Rough figures, taken from calculations and perturbed at random.

Within approximate HSE, the E_b for neutral defects (positive means attraction) for the O vacancy complexed with Zr-site La in zirconium orthosilicate (I41/amd, no. 141) comes to 3.5 eV.
For the [0 0 1] migration barrier for C migration by the vacancy mechanism in HfO2 (Pca21, polar orthorhombic, on O's site, paired with a vacancy of O, charge -2), the approximate r²SCAN value is 2.8 eV.
Our approximate r2SCAN with HSE06 band edges estimate of the E_F − E_v at the interface for V3Sb on a zinc oxide (000-1) substrate (remark: this method failed its lab check) is about 1.18 eV.
The short answer is that the approximate r2SCAN+rVV10 with HSE06 band edges valence band offset (CsAgO relative to AgAlTe2) for CsAgO(110) on a silver aluminum telluride (101) substrate is -2.06 eV.
For the E_b for Fermi level at the conduction band minimum (positive means attraction) for As-site Si complexed with Ga-site Mg in gallium(III) arsenide, the approximate HSE value is about -0.87 eV.
Q: What is the approximate r²SCAN migration barrier for 3D diffusion for H hopping between interstitial positions in lanthanum aluminum oxide (R-3c, no. 167, rhombohedral, singly positive)? A: about 0.02 eV.
Using approximate HSE, we find that the energy change on moving the impurity from bulk silicon to the interface for Tl in place of Ge or Si at the interface of Ge on Si(001) (1.69×10¹⁴ per cm²) is about -0.54 eV.
Modelling monolayer tungsten disulfide stacked on monolayer antimony telluride (remark: this method failed a lab check: barrier for holes) with approximate r2SCAN+rVV10 with HSE06 band edges, one finds that the valence band offset (Sb2Te3 relative to WS2) is about 0.8 eV.
We report the approximate r²SCAN E_b for Cd_Ga′ + In_Ga^{×} → (Cd_Ga-In_Ga)′ (positive means attraction) for Ga-site In complexed with Ga-site Cd in gallium(III) nitride as about -0.3 eV.
This section concerns the O self-interstitial complexed with O-site S in m-hafnium dioxide (remark: S_O–O_i(0) has rearranged away from the named sites), whose E_b for S_O^{×} + O_i^{×} → (S_O-O_i)^{×} (positive means attraction) in approximate PBE0 is 1.6 eV.
In this work, the E_b for Be_Ga^{×} + Hf_Ga^{•} → (Be_Ga-Hf_Ga)^{•} (positive means attraction) for Ga-site Hf complexed with Ga-site Be in β-gallia at the approximate HSE level is -0.3 eV.
For Co hopping between interstitial positions in gallia (C2/m, no. 12, β-phase, singly positive, unpaired electrons: 2), we find the approximate r²SCAN [0 1 0] migration barrier to be 0.02 eV.
Within the approximate HSE approximation, the E_b for neutral defects (positive means attraction) for As-site N complexed with Ga-site B in gallium(III) arsenide takes the value about -0.9 eV.
Estimated transition level ε(+/0) measured from the VBM for In on Ga's site next to interstitial O in beta-Ga2O3 (C2/m) (approximate r²SCAN): about 0.64 eV.
[approximate HSE] The transition level ε(2+/-) measured from the VBM for O-site N complexed with Hf-site Ba in monoclinic hafnium dioxide is about 1.77 eV.
Going by approximate r2SCAN+rVV10 with HSE06 band edges, the conduction band offset (KHoS2 relative to PbS) for KHoS2(10-14) on a lead sulfide (110) substrate (remark: 4f levels left out) should be about 1.5 eV.
The approximate r²SCAN number for the energy change on moving the impurity from the main interface site to the P site in the second atomic layer of In0.5Al0.5P of interfacial P-site Bi in the In0.5Al0.5P/In0.5Ga0.5P(001) heterostructure (1.55×10¹⁴ atoms/cm²) is 0.18 eV.
Approximate HSE | Zn on Ga's site next to a vacancy of Ga in zinc-blende GaP (F-43m) (remark: Zn_Ga–v_Ga(-1) can rearrange into a lower defect; the host may rearrange around Zn_Ga–v_Ga(-1); Zn_Ga–v_Ga can rearrange into a lower defect; v_Ga can rearrange into a lower defect) | E_b for Zn_Ga′ + V_Ga^{×} → (Zn_Ga-V_Ga)′ (positive means attraction) | 0.12 eV
